Approximate values from a learned model for known or invented materials (not first-principles results):

When OPt3 (I4/mmm) is calculated with ML-r2SCAN, the 66 component of the elastic stiffness tensor in Voigt notation is 89.8 GPa.